Output of a DFT surrogate for possibly hypothetical materials (not first-principles results).

ML-r²SCAN with HSE06 band edges run on tetragonal CdZnGeS4 (space group No. 82), missing Ge atom (remark: further charges may be stable) finished: ε(0/-1) − E_v = 2.34 eV
ML-r²SCAN run on amorphous 46.8ZrO2–17Ta2O5–30.4TiO2–5.8GeO2 (mol%) (remark: a learned potential made the glass) finished: static relative permittivity = 21.8
ML-r²SCAN run on WMoNi4 (space group Pmmm) finished: heat of formation = -0.04 eV/atom
ML-r²SCAN run on tetragonal Mg6Ta5Pd (space group No. 131) finished: elastic shear modulus = 42.1 GPa
ML-r²SCAN, quasi-harmonic to first order run on rhombohedral MgScAlO4 (space group No. 160) finished: direction-averaged linear expansion coefficient α_L(300 K) computed with the r2SCAN functional = 5.4 ppm/K
ML-r²SCAN run on tetragonal KLiCrO4 (space group No. 123) finished: incompressibility = 34.6 GPa
ML-r²SCAN run on cubic Ac4SiSe3 (space group No. 221) finished: elastic shear modulus = 35.3 GPa
ML-r²SCAN with hybrid band edges run on monolayer MoS2 covered by a-Hf0.8Zr0.2O2 (remark: a learned potential made the glass; this method failed a lab check) finished: conduction band offset (barrier for electrons) = 2.22 eV
ML-r²SCANh run on SrSc2Se4 (space group P2/m) finished: static dielectric constant κ = 15.4
ML-r²SCAN+rVV10 run on monoclinic ZrS3 (001) on cubic InAs (110) (remark: this method failed a lab check) finished: ideal work of separation (W_sep) = 0.23 J m⁻²
ML-r²SCAN+rVV10 run on rhombohedral CsY3Hf2O9 (space group No. 166) finished: estimated bandgap energy = 3.98 eV
ML-r²SCAN with hybrid band edges run on Ga2AsP covered by a-Ta0.9Tm0.1O2.4 (remark: a learned potential made the glass; this method failed a lab check; 4f levels left out) finished: conduction band offset (barrier for electrons) = 0.82 eV
ML-r²SCAN run on Ca3TbHf2B3O13 (space group P21/c) finished: ε_∞ = 3.55
ML-r²SCAN run on tetragonal Ti2V5W5Cd6 (space group No. 99) finished: incompressibility = 130 GPa
ML-r²SCAN+rVV10 run on amorphous Si0.94Zr0.06O1.634N0.244 (remark: a learned potential made the glass) finished: gravimetric density = 2.50 g/cm^3
ML-r²SCAN+rVV10 with HSE06 band edges run on tetragonal ZrS (001) on a tetragonal BaHCl (001) substrate (remark: this method failed a lab check) finished: Φ_Bn = 1.31 eV
an ML model of a learned potential run on amorphous 66SiO2–34TiO2 (mol%) finished: specific mass = 2.61 g/cm^3
ML-r²SCAN run on orthorhombic LaScSb3 (space group No. 57) finished: incompressibility = 62 GPa
ML-r²SCAN+rVV10 run on Zn2Be8SeTe9 (space group Cm) finished: incompressibility = 61 GPa
ML-DD-RSH-CAM run on BaSi4O9 (space group P321), K on Ba's site (remark: further charges may be stable) finished: ε(0/-1) − E_v = 2.28 eV
ML-r²SCAN run on orthorhombic La3GaO (space group No. 63), (001) surface plane finished: work function Φ = 2.50 eV
ML-r²SCAN+rVV10 run on cubic perovskite-structured SrVO3 (110) covered by CoAl (110) (remark: this method failed a lab check) finished: separation work = 1.50 J m⁻²
ML-r²SCAN run on hexagonal TbCeCrB16 (space group No. 187) finished: elastic shear modulus = 173 GPa
ML-r²SCAN+rVV10 with HSE06 band edges run on I4/mcm Hf2Si(001) on R3m MoS2(0001) (remark: this method failed a lab check) finished: Φ_Bn = 0.62 eV